Rough figures, taken from calculations and perturbed at random.

For the shift in the Schottky barrier for electrons for substitutional C on Si site 1 (1 Ni and 3 Si neighbors) in the film of the amorphous Ni0.50Si0.50/Si contact (sample 3), the approximate r²SCAN (VASP, relaxed) value is about -0.01 eV.
Approximate r²SCAN+rVV10 with HSE06 band edges valence-band offset (film minus the substrate) for P63/mmc MoS2(0001) on P31c Ge3N4(10-10): -0.34 eV.
Applied to Lu3Si5/6H-SiC(000-1) (remark: this method failed its lab check), approximate r²SCAN with HSE06 band edges gives the Schottky barrier to the conduction band as 1.4 eV.
The binding energy for neutral pair from neutral constituents (positive = bound) obtained with approximate HSE06 for a defect pair of zinc at the gallium position and a gallium interstitial (Zn_Ga–Ga_i) in β-gallium oxide (C2/m) is 3.68 eV.
The (+2/+1) level relative to the valence band maximum for a defect pair of hafnium at the gallium position and an oxygen interstitial (Hf_Ga–O_i) in monoclinic gallium oxide, according to approximate HSE06, is about 0.76 eV.
Density functional theory with approximate r2SCAN puts the shift in band alignment of Si0.5Ge0.5 with respect to silicon for N_Ge or N_Si at the Si0.5Ge0.5/Si(001) interface (1.69×10¹⁴ per cm²) (remark: another sort of site lies lower; the alloy is an ordered stand-in) at about 0.02 eV.
We consider Re dissolved in Ti at 750 K, for which the approximate r2SCAN Gibbs energy of GB segregation is -0.82 eV.
For a defect pair of carbon at the oxygen position and nitrogen at the oxygen position (C_O–N_O) in monoclinic HfZrO4 (HZO) (Pc, an ordered alloy) (remark: a level of C_O–N_O may be missing), the (+3/+1) level relative to the valence band maximum expected from approximate r2SCAN is 2.00 eV.
The value we adopt for the approximate r²SCAN (Ansatz, relaxing) per-defect segregation energy of a Σ11(113) GB in Cu with two C interstitials (sites 1 and 3) is about -0.53 eV.
Within the approximate HSE06 approximation, the binding energy for neutral pair from neutral constituents (positive = bound) for In on Si's site next to interstitial Fe in diamond cubic Si (Fd-3m) takes the value about 1.63 eV.
